Crystal, Method, Remark, V_th shift [V]
amorphous SiO2/HfO2 gate stack with 50% Li–50% Rb oxide dipole layer, ML-r2SCAN, a learned potential made the glass; this method failed a lab check; the HfO2 is largely crystalline, -1.609
amorphous SiO2/HfO2 gate stack with 50% Tb–50% Ta oxide dipole layer, ML-r2SCAN, a learned potential made the glass; this method failed a lab check; the HfO2 is largely crystalline, -0.189
amorphous SiO2/HfO2 gate stack with 75% Gd–25% Dy oxide dipole layer, ML-r2SCAN, a learned potential made the glass; this method failed a lab check; the HfO2 is largely crystalline, -0.432
amorphous SiO2/HfO2 gate stack with 50% Eu–50% Y oxide dipole layer, ML-r2SCAN, a learned potential made the glass; this method failed a lab check; the HfO2 is largely crystalline, -0.417
amorphous SiO2/HfO2 with an oxide layer of 50% Ta and 50% Pa, ML-r2SCAN, a learned potential made the glass; this method failed a lab check; the HfO2 is largely crystalline, -0.207
amorphous SiO2/HfO2 with an oxide layer of 50% Nb and 50% W, ML-r2SCAN, a learned potential made the glass; this method failed a lab check; the HfO2 is largely crystalline, -0.215
amorphous SiO2/HfO2 stack with a layer of phosphorus oxide at a cation areal density of 3.6×10¹⁴ cm⁻², ML-r2SCAN, a learned potential made the glass; this method failed a lab check; the HfO2 is largely crystalline, -0.478
"amorphous SiO2/HfO2 with an oxide layer of 50% Ac and 50% La, at 10.9×10¹⁴ cations/cm²", ML-r2SCAN, a learned potential made the glass; this method failed a lab check; the HfO2 is largely crystalline, -0.630
amorphous SiO2/HfO2 with an oxide layer of 75% Dy and 25% Ag, ML-r2SCAN, a learned potential made the glass; this method failed a lab check; the HfO2 is largely crystalline, -0.685
amorphous SiO2/HfO2 gate stack with 50% Ba–50% U oxide dipole layer, ML-r2SCAN, a learned potential made the glass; this method failed a lab check; the HfO2 is largely crystalline, -0.599
a-SiO2/a-HfO2 interface with BO_x interlayer, ML-r2SCAN, a learned potential made the glass; this method failed a lab check; the HfO2 is largely crystalline, -0.140
amorphous SiO2/HfO2 gate stack with 50% Ac–50% Tm oxide dipole layer, ML-r2SCAN, a learned potential made the glass; this method failed a lab check; the HfO2 is largely crystalline, -0.433
amorphous SiO2/HfO2 gate stack with 50% In–50% Sn oxide dipole layer, ML-r2SCAN, a learned potential made the glass; this method failed a lab check; the HfO2 is largely crystalline, -0.083
amorphous SiO2/HfO2 gate stack with 75% Al–25% Sn oxide dipole layer, ML-r2SCAN, a learned potential made the glass; this method failed a lab check; the HfO2 is largely crystalline, 0.088
amorphous SiO2/HfO2 with an oxide layer of 75% Ca and 25% Ta, ML-r2SCAN, a learned potential made the glass; this method failed a lab check; the HfO2 is largely crystalline, -0.703
amorphous SiO2/HfO2 gate stack with 50% Al–50% Y oxide dipole layer, ML-r2SCAN, a learned potential made the glass; this method failed a lab check; the HfO2 is largely crystalline, -0.171